Estimated by a model fitted to DFT

Crystal & Case & Functional & Association energy for Ag_Si(+1) + In_Si(0) → Ag_Si–In_Si(+1) [eV] \\
\hline
β-Si3N4 & Ag on the Si site next to In on the Si site & ML-HSE06 & 0.45 \\